Bi12GeO20(100)/Li3P(0001) / ML-r2SCAN+rVV10 with HSE06 band edges / valence band offset E_v(film) − E_v(substrate) -2.17 eV
MnCuZnP2 (space group Cm, monoclinic) / ML-r2SCAN+rVV10 / shear modulus G 32.6 GPa
Cs4BeBiSb (space group R3m, rhombohedral), Bi diffusing interstitially, ion charge: 3, path: the easiest / ML-r2SCAN on a learned potential's paths / migration energy barrier 0.36 eV
CaLa2SiSe2 (space group Pmma) / ML-r2SCAN+rVV10 / formation energy -1.80 eV/atom
CsDyS2 (space group P6_3/mmc, hexagonal) / ML-r2SCAN meta-GGA / formation energy -2.16 eV/atom
Ca5Al3Fe4Si7 (space group Pmma), (221) surface / ML-r2SCAN meta-GGA / surface energy per unit area 1.21 J/m²
PdRhTe4 (space group P21/c), (111) surface / ML-r2SCAN+rVV10 / WF 4.91 eV
La2CuScTe5 (space group Cmc21), (110) surface / ML-r2SCAN meta-GGA / VBM depth below vacuum 4.90 eV